# Neural-network predictions for real and hypothetical materials (not first-principles results)

ML-r²SCAN predicts that a-Fe64Zr19B17 (at.%) (remark: a learned potential made the glass; the modulus is about 15% above a fully relaxed glass's) has a Young's modulus of 137 GPa.
ML-r²SCAN gives the (211) surface of AlMo3 [No. 223] a work function of 4.26 eV.
ML-r²SCAN+rVV10 predicts that Co(0001) on Pt-ended PtCoO2(0001) (delafossite structure) (remark: this method failed a lab check) has a work of separation of 5.71 J/m².
ML-r²SCAN predicts that non-crystalline MgO–Al2O3–SiO2 (62.1 mol% MgO, 13 mol% Al2O3, 24.9 mol% SiO2) (remark: a learned potential made the glass) has a static dielectric constant of 8.4.